Within ML-r2SCAN with HSE06's shift, melt-quenched amorphous Nb0.55Ga0.39Si0.06O2.08 (remark: a learned potential made the glass; this method failed a lab check) is found to have an estimated optical band gap (Tauc) of 4.40 eV.

intermetallic ScZn17Al (#160) was studied in ML-r2SCAN, where its bulk modulus B equals 93 GPa.

Within ML-r2SCAN+rVV10, RhSi4O8N2B (#11) is found to have a bulk modulus B of 56 GPa.

Within ML-r2SCAN+rVV10, a film of Cu3Au(111) on Pd2Si(0001) (remark: this method failed a lab check) is found to have an ideal work of separation of 2.76 J/m².